ML-r2SCAN meta-GGA predicts that BaZn6Al4 intermetallic (P-6m2) has an Im ε_inter at ħω = 3 eV of 13.3.
ML-r2SCAN meta-GGA predicts that ordered Ba0.5Ca0.5NiIn (P-3m1) has an Im ε_inter at ħω = 3 eV of 6.80.